Machine-learning estimates, not calculations

* P63/mmc Ti(10-10) on P63/mmc Co(0001): estimated r2SCAN+rVV10 work per unit area to separate the interface into two free surfaces 4.85 J m⁻²